Surrogate-model predictions

compound  space group  case  method  remark  result
zinc-blende InP  -  complex of Ga substituting for In and substitutional Y on the In sublattice  ML-estimated HSE06  -  binding energy (positive if they attract) (Ga_In(0) + Y_In(0) → Ga_In–Y_In(0)) 0.02 eV
2H-AlN  -  nearest-neighbor pair of an extra, interstitial H atom and Ga replacing an Al atom  estimated HSE06  -  binding energy (positive if they attract) (Ga_Al(0) + H_i(-1) → Ga_Al–H_i(-1)) 0.06 eV
wurtzite GaN  P63mc  complex of Y substituting for Ga and the C-on-N substitution at nearest-neighbour separation  ML-HSE06  shallow levels aren't counted  0/-1 level, VBM-referenced 1.4 eV
HfZrO4  Pc  first-neighbour pair formed by Ca occupying one Hf site and one Mg atom in place of a host Hf atom, an ordered alloy  ML-HSE06  -  Fermi-level-dependent binding energy at the conduction band's bottom -0.54 eV